Rough figures, taken from calculations and perturbed at random

At the approximate HSE level, the v_C–v_C pair in 3C-silicon carbide shows a complex binding energy (v_C[+1] + v_C[+2] -> (v_C-v_C)[+3], positive means attraction) of 0.15 eV.
According to approximate HSE, the La_Zr–Al_Hf pair in ordered Hf0.5Zr0.5O2 (Pc, no. 7) (ordered alloy phase) (remark: Al_Hf–La_Zr(0) can rearrange into a lower defect; the host may rearrange around Al_Hf–La_Zr(0); Al_Hf–La_Zr can rearrange into a lower defect) has a complex binding energy (Al_Hf[0] + La_Zr[0] -> (Al_Hf-La_Zr)[0], positive means attraction) of 2.01 eV.
According to approximate HSE, C on N's site next to Mg on Ga's site in wurtzite GaN (P63mc) has a complex binding energy (neutral pair from neutral constituents, positive means attraction) of 0.45 eV.
At the approximate HSE level, the Ta_Hf–Al_Hf pair in o-hafnium oxide (Pca2_1, no. 29) (remark: some electrons of Al_Hf–Ta_Hf(-5) may be the host's own; Al_Hf–Ta_Hf(-5) may not be converged; some electrons of Ta_Hf(-4) may be the host's own) shows a complex binding energy (Al_Hf[-1] + Ta_Hf[-4] -> (Al_Hf-Ta_Hf)[-5], positive means attraction) of 0.1 eV.
At the approximate HSE level, Si on Al's site next to a vacancy of Al in theta-Al2O3 (C2/m) (remark: the host may rearrange around Si_Al–v_Al(0)) shows a complex binding energy (neutral pair from neutral constituents, positive means attraction) of 5.67 eV.